- Cu₂BiO₃ (space group #11): ML-HSE06 hybrid DFT estimated band gap Eg 2.28 eV
- Bi₂Rb₃K₃ (space group #164): ML-r2SCAN+rVV10, quasi-harmonic to first order direction-averaged linear expansion coefficient αL(300 K) computed with the r2SCAN functional 34.6 ppm/°C
- Cr₃Y₂O₁₂ (space group #60), Zn incorporated on the Y sublattice: ML-r2SCAN with HSE06 band edges (remark: further charges may be stable) charge-state transition level (-/0) referenced to the VBM 1.43 eV
- RuGe (space group P213), Sr on Ge's site: ML-HSE06 hybrid DFT (remark: further charges may be stable) charge-state transition level (-/0) referenced to the VBM 0.13 eV
- amorphous Al₀.₆₄B₀.₂₆P₀.₁Ox: ML-r2SCAN meta-GGA (remark: a learned potential made the glass) zero-frequency dielectric constant 6.36
- NbBi₆O₈Cl₇ (space group #11): ML-r2SCAN meta-GGA electron effective mass m* 0.98 m_e
- GaAlSi2As2 (space group Pmn21): ML-r2SCAN meta-GGA electron effective mass m* 0.36 m_e
- a-ZrO₂ with a V₃Nb overlayer: ML-r2SCAN meta-GGA (remark: a learned potential made the glass) W_sep (unrelaxed) 3.83 J/m²
- Ti₂Pd₃/ZnSe (001) Schottky contact: ML-r2SCAN with HSE06 band edges (remark: this method failed a lab check) φBn 1.00 eV
- amorphous S₀.₆₉Ge₀.₁₉As₀.₁₂: an ML model of a learned potential density ρ 2.49 g/cm³
- MnNiTlSe₃ (space group #11): ML-r2SCAN meta-GGA ΔHf -0.54 eV per atom
- SrAlIn2Cu3Ni (space group P3m1): ML-r2SCAN+rVV10 intraband plasma frequency 5.50 eV
- Ca₁₄K₂Ge₃Te₉ (space group #3): ML-r2SCAN+rVV10 B0 34.8 GPa
- WCuAu2 (space group P4/mmm), (111) surface: ML-r2SCAN meta-GGA specific surface energy 1.46 J/m²
- huntite-type LuAl₃B₄O₁₂(213̄1) surface: ML-r2SCAN meta-GGA ionization potential (IP) 6.87 eV
- Nb₂HfB₄(001) surface (space group #71): ML-r2SCAN meta-GGA specific surface energy 3.36 J/m²
- Nb₃Ni₂Sr₃ (space group #63): ML-r2SCAN meta-GGA B0 44.0 GPa
- Hg₂SnCuSeS₂O₁₂ (space group #1): ML-HSE06 hybrid DFT electronic dielectric constant 3.27
- In₀.₆₂₅Al₀.₁₈₇₅Ga₀.₁₈₇₅As/Ge heterojunction grown on In₀.₁₈₇₅Ga₀.₈₁₂₅P(001): ML-HSE06 with spin–orbit coupling (remark: this method failed a lab check) valence band discontinuity ΔEv (positive if higher in In₀.₆₂₅Al₀.₁₈₇₅Ga₀.₁₈₇₅As) -0.47 eV
- BaSe (space group Fm-3m), I on Se's site: ML-HSE06 hybrid DFT (remark: further charges may be stable) charge-state transition level (0/+) referenced to the VBM 2.76 eV
- RuSrSi(001) surface (space group #129): ML-RPBE adsorption energy of atomic chlorine at the GGA-RPBE level -2.37 eV
- Sc2O3 (space group C2/m), Zr on Sc's site: ML-HSE06 hybrid DFT (remark: further charges may be stable) charge-state transition level (0/+) referenced to the VBM 4.80 eV
- VLi₂KS₄ (space group #121): ML-HSEsol total (electronic + ionic) dielectric constant 7.6
- Ca15Si2Ge3S5 (space group P4mm): ML-GGA-PBEsol B0 44.1 GPa